Machine-learning estimates, not calculations

- cubic HoAs(100)/cubic HoRh(111) interface: surrogate r2SCAN+rVV10 work of separation 2.08 J/m²